Machine-learning estimates, not calculations

{"formula": "P6₃/mmc BN(0001) deposited on P3̄m1 SrMg₂Bi₂(0001)", "xc": "estimated r²SCAN+rVV10", "work of separation [J/m²]": 0.37}
{"formula": "P4̄3m Cu₃TaS₄(110) deposited on Pnma LaFeO₃(100)", "xc": "estimated r²SCAN+rVV10", "work of separation [J/m²]": 1.12}
{"formula": "Pm-3m LuPd(100) on I4/mmm La2BiO2(101)", "xc": "estimated r²SCAN+rVV10", "work of separation [J/m²]": 2.22}
{"formula": "P4mm BaTiO₃(100) deposited on Fddd RuAl₂(111)", "xc": "estimated r²SCAN+rVV10", "work of separation [J/m²]": 2.01}
{"formula": "R3̄m RbLaSe₂(0001) deposited on Pnma YF₃(101)", "xc": "estimated r²SCAN+rVV10", "work of separation [J/m²]": 0.25}
{"formula": "P4/mbm V₃B₂(100) deposited on Pm3̄m Ti₃InN(100)", "xc": "estimated r²SCAN+rVV10", "work of separation [J/m²]": 4.89}
{"formula": "R-3m RbLuSe2(0001) on Pnnm CaBr2(010)", "xc": "estimated r²SCAN+rVV10", "work of separation [J/m²]": 0.16}
{"formula": "Pm3̄m SrMg(100) deposited on Ibam Ba₂ZnAs₂(010)", "xc": "estimated r²SCAN+rVV10", "remark": "this method failed a lab check: work of separation", "work of separation [J/m²]": 0.82}
{"formula": "P6/mmm BaAg5(10-10) on Fm-3m BaS(100)", "xc": "estimated r²SCAN+rVV10", "remark": "this method failed a lab check: work of separation", "work of separation [J/m²]": 0.66}
{"formula": "Imm2 Cu₂SnTe₃(121) deposited on Pnma GdScO₃(110)", "xc": "estimated r²SCAN+rVV10", "remark": "this method failed a lab check: work of separation", "work of separation [J/m²]": 0.76}
{"formula": "Pm3̄m VIr₃(110) deposited on Fm3̄m RbF(100)", "xc": "estimated r²SCAN+rVV10", "remark": "this method failed a lab check: work of separation", "work of separation [J/m²]": 0.68}
{"formula": "Fm-3m Co2FeAl(100) on I-42m Cu2HgSiTe4(001)", "xc": "estimated r²SCAN+rVV10", "remark": "this method failed a lab check: work of separation", "work of separation [J/m²]": 2.37}
{"formula": "R-3m KYS2(0001) on P-3m1 La2O3(01-11)", "xc": "estimated r²SCAN+rVV10", "work of separation [J/m²]": 0.35}
{"formula": "Ce(001) on top of diamond-structured C(001)", "xc": "estimated r²SCAN+rVV10", "remark": "this method failed its lab check", "work of separation [J/m²]": 3.81}
{"formula": "R3̄c LaCuO₃(101̄4) deposited on F4̄3m YNiSb(110)", "xc": "estimated r²SCAN+rVV10", "remark": "this method failed a lab check: work of separation", "work of separation [J/m²]": 3.17}
{"formula": "P6₃/mmc MnSb(101̄1) deposited on P3̄m1 La₂O₂S(0001)", "xc": "estimated r²SCAN+rVV10", "remark": "this method failed a lab check: work of separation", "work of separation [J/m²]": 1.05}
{"formula": "Pm-3m NiAl(111) on P63/mmc C(0001)", "xc": "estimated r²SCAN+rVV10", "work of separation [J/m²]": 0.68}
{"formula": "P6₃/mmc Hf₃Al₃C₅(0001) deposited on P3̄m1 Ba₅Nb₄O₁₅(0001)", "xc": "estimated r²SCAN+rVV10", "remark": "this method failed a lab check: work of separation", "work of separation [J/m²]": 2.13}
{"formula": "Cu(001) on top of Ti-terminated Ti₂AlC(0001)", "xc": "estimated r²SCAN+rVV10", "remark": "this method has passed no lab check, and failed one on pairs that react", "work of separation [J/m²]": 4.39}
{"formula": "P3̄m1 MgCl₂(0001) deposited on Pnma SnSe(100)", "xc": "estimated r²SCAN+rVV10", "work of separation [J/m²]": 0.23}
{"formula": "Cmcm HfTe₅(010) deposited on Pm3̄m LaSn₃(110)", "xc": "estimated r²SCAN+rVV10", "work of separation [J/m²]": 0.72}
{"formula": "Cc Ga2Se3(010) on Fd-3m C(110)", "xc": "estimated r²SCAN+rVV10", "work of separation [J/m²]": 1.16}
{"formula": "P4₂/mnm RuO₂(101) deposited on Cmce Ga(001)", "xc": "estimated r²SCAN+rVV10", "work of separation [J/m²]": 1.72}
{"formula": "Fm3̄m Pb(111) deposited on Im3̄m Na(110)", "xc": "estimated r²SCAN+rVV10", "work of separation [J/m²]": 0.8}